Surrogate-model predictions

With ML-r²SCAN+rVV10, we obtain for a Ni3Sn4(001)/SnF3(100) stack (remark: this method failed a lab check: work of separation) an ideal work of separation (W_sep) of 0.45 J/m². Calculations on a PdGa(100)/NdCd(110) stack with ML-r²SCAN+rVV10 yield an ideal work of separation (W_sep) of 2.31 J/m². Calculations on a Lu2Ti2O7(110)/BaTe2(112) stack with ML-r²SCAN+rVV10 yield an ideal work of separation (W_sep) of 0.73 J/m². With ML-r²SCAN+rVV10, we obtain for F-43m LuNiSb(110) on R-3m KLaS2(0001) an ideal work of separation (W_sep) of 0.29 J/m². With ML-r²SCAN+rVV10, we obtain for a GeAsSe(001)/Si2N2O(110) stack an ideal work of separation (W_sep) of 0.69 J/m². With ML-r²SCAN+rVV10, we obtain for Fm-3m NiSi2(110) on P63/mmc Nd(0001) an ideal work of separation (W_sep) of 2.86 J/m². With ML-r²SCAN+rVV10, we obtain for a LaNi2(100)/hexagonal C(0001) stack an ideal work of separation (W_sep) of 0.97 J/m². With ML-r²SCAN+rVV10, we obtain for a Ru(10-11)/hexagonal CdSe(10-10) stack (remark: this method failed a lab check: work of separation) an ideal work of separation (W_sep) of 1.81 J/m².